Learned estimates of DFT results (not first-principles results).

When Tb3Ni13B2 [P6/mmm] is calculated with ML-r2SCAN, the C13 is 108 GPa.
When CuGaHf₃Mg₂Sn₂ [Cm] is calculated with ML-r2SCAN, the C13 is 57 GPa.
When Au₂PdTi [Pmmn] is calculated with ML-r2SCAN, the C13 is 132 GPa.
We ran ML-r2SCAN on Bi₂F₂O₇Si₂Sr [P-1] and found that its C13 is 34 GPa.